Task: estimate the ML-DFT (r2SCAN) result for tetragonal Ba4Sc2Sn2O11 [I4/mmm].
Answer: predicted band gap 3.4 eV

Q: What does ML-DFT (r2SCAN) give for orthorhombic Ti3TaMo8 [Immm]?
A: The predicted band gap is 0.0 eV.

Q: What does ML-DFT (r2SCAN) give for hexagonal Dy2BeV5Si3IrRu6 [P-6m2] (remark: 4f levels left out)?
A: The predicted band gap is 0.0 eV.

Task: estimate the ML-DFT (r2SCAN) result for orthorhombic Ca2NiIr2 [Immm].
Answer: predicted band gap 0.0 eV

Task: estimate the ML-DFT (PBEsol) result for Hf8Cd2GaBN5 [P3m1].
Answer: predicted band gap 0.0 eV

Task: estimate the ML-r2SCANh result for monoclinic Cu23MgAs7PoS32 [Cm].
Answer: predicted band gap 0.7 eV

Q: What does ML-DFT (r2SCAN) give for tetragonal Pd9AgSb2 [P4/mmm]?
A: The predicted band gap is 0.0 eV.

Q: What does ML-r2SCAN+rVV10 give for trigonal LiYCu2Sb2 [P-3m1]?
A: The predicted band gap is 0.0 eV.

Task: estimate the ML-r2SCAN+U result for tetragonal NiPtTaO6 [P42nm].
Answer: predicted band gap 0.0 eV

Q: What does ML-DFT (r2SCAN) give for Ir2Os3Pt9 [P2/m]?
A: The predicted band gap is 0.0 eV.

Task: estimate the ML-DFT (r2SCAN) result for tetragonal Sr4Mn3RuSi4 [P-4m2].
Answer: predicted band gap 0.0 eV

Task: estimate the ML-DFT (r2SCAN) result for hexagonal BaAu5Ga3 [P63/mmc].
Answer: predicted band gap 0.0 eV

Q: What does ML-DFT (r2SCAN) give for cubic Ta3Rh [Pm-3n]?
A: The predicted band gap is 0.0 eV.

Task: estimate the ML-r2SCAN+rVV10 result for tetragonal Y2Cu3As4 [P4mm].
Answer: predicted band gap 0.0 eV

Task: estimate the ML-DFT (r2SCAN) result for tetragonal Mg3WN4 [I-42m].
Answer: predicted band gap 3.6 eV

Q: What does ML-DFT (r2SCAN) give for monoclinic Mg2TaO3 [P2]?
A: The predicted band gap is 0.2 eV.

Task: estimate the ML-DFT (r2SCAN) result for NaMnInHg2PbF12 [P2/m].
Answer: predicted band gap 1.3 eV

Q: What does ML-DFT (r2SCAN) give for monoclinic La3IrPd [P21/c]?
A: The predicted band gap is 0.0 eV.

Q: What does ML-DFT (r2SCAN) give for Ca2TeS [Pmmn]?
A: The predicted band gap is 1.9 eV.

Task: estimate the ML-DFT (r2SCAN) result for monoclinic YAl3Cr3FeSn [C2/m].
Answer: predicted band gap 0.0 eV

Q: What does ML-r2SCAN+rVV10 give for Li7AgBi2PdO8 [Amm2]?
A: The predicted band gap is 1.2 eV.

Q: What does ML-r2SCAN+rVV10 give for monoclinic Ca3In4Sn9O4 [C2/m]?
A: The predicted band gap is 0.0 eV.

Q: What does ML-r2SCAN+U give for monoclinic ZnMnGe2O6 [P21/c]?
A: The predicted band gap is 1.7 eV.

Q: What does ML-DFT (r2SCAN) give for tetragonal Hf10SrSnSb4 [I422]?
A: The predicted band gap is 0.0 eV.